Surrogate-model predictions

Fe(100) [Im-3m]/LaCu2(0001) [P6/mmm] stack; surrogate r2SCAN+rVV10; work per unit area to separate the interface into two free surfaces: 2.78 J m⁻²